Machine-learning estimates, not calculations

Formula  Functional  Remark  Work of separation [J/m²]
Nb4AlC3(0001) (P63/mmc) on top of Ge2Sb2Te5(0001) (P-3m1)  surrogate r²SCAN+rVV10  this method failed a lab check: work of separation  2.36
Fe(110) on PdSi(011) (MnP structure)  surrogate r²SCAN+rVV10  this method has passed no lab check, and failed one on pairs that react  3.47
Fm-3m Pd(110) on Pnma TiB(001)  surrogate r²SCAN+rVV10  -  4.78
LaScO3(100) (Pnma) on top of InGaP2(112) (P-4m2) [zincblende (110)]  surrogate r²SCAN+rVV10  -  1.37
YAg(110) (Pm-3m) on top of TaAs(103) (I41md)  surrogate r²SCAN+rVV10  -  2.49
RuSi(110)/Ta(110) interface  surrogate r²SCAN+rVV10  this method has passed no lab check, and failed one on pairs that react  4.56
P6/mmm VB2(10-12) on F-43m InAs(110)  surrogate r²SCAN+rVV10  this method failed a lab check: work of separation  2.3
Pt2B(10-10) (P63/mmc) on top of BaAg5(0001) (P6/mmm)  surrogate r²SCAN+rVV10  -  2.52
TaB(111) (Cmcm) on top of CuI(110) (F-43m)  surrogate r²SCAN+rVV10  this method failed a lab check: work of separation  1.49
R-3m MoB2(10-14) on P21 Te2O5(100)  surrogate r²SCAN+rVV10  this method failed a lab check: work of separation  2.72
R-3m PdCoO2(01-12) on I4/mmm In(001)  surrogate r²SCAN+rVV10  -  1.61
Nb5Se4(100) (I4/m) on top of LaMg2(110) (Fd-3m)  surrogate r²SCAN+rVV10  -  1.12